Task: estimate the ML-DFT-HSE06 result for a K atom occupying a Ra lattice site in RaSi6OP8 (Imm2) (remark: further charges may be stable).
Answer: (0/−) charge transition level above the VBM 0.3 eV

Task: estimate the ML-DD-RSH-CAM result for an In atom occupying a Sr lattice site in Sr2Sn (Pnma) (remark: further charges may be stable).
Answer: (0/−) charge transition level above the VBM 0.3 eV

Q: What does ML-DD-RSH-CAM give for antisite Be on the Li sublattice in Li3Be3As2P (Cmme) (remark: further charges may be stable)?
A: The (0/−) charge transition level above the VBM is 1.9 eV.

Task: estimate the ML-r2SCAN+rVV10 with HSE06 band edges result for a C atom occupying a S lattice site in WS2 (P6_3/mmc) (remark: further charges may be stable).
Answer: (0/−) charge transition level above the VBM 0.5 eV

Task: estimate the ML-r2SCAN with HSE06 band edges result for a Mg atom occupying an Al lattice site in Ca2Al2O5 (Fmmm) (remark: further charges may be stable).
Answer: (0/−) charge transition level above the VBM 1.0 eV

Q: What does ML-DFT-HSE06 give for a Sb atom occupying a Mg lattice site in MgZnSi2P4 (I-4) (remark: further charges may be stable)?
A: The (0/−) charge transition level above the VBM is 2.1 eV.

Q: What does ML-DD-RSH-CAM give for a Li atom occupying a C lattice site in Al2CS (Pm) (remark: further charges may be stable)?
A: The (0/−) charge transition level above the VBM is 2.4 eV.

Q: What does ML-r2SCAN with HSE06 band edges give for a Pd-site vacancy in Cs2PdH4 (P4_2/mnm) (remark: further charges may be stable)?
A: The (0/−) charge transition level above the VBM is 3.6 eV.